## Ca₂MnSnO₆ (space group No. 14), at T = 300 K
ML-r2SCAN+U results
isotopically pure κph: 6.8 W/m·K

## InCuGeMoO₈ (space group No. 2), temperature: 300
ML-r2SCAN+D4 results
isotropic average of the lattice thermal conductivity tensor at 300 K without isotopic disorder (phonon Boltzmann equation, r2SCAN meta-GGA): 7.2 W/m·K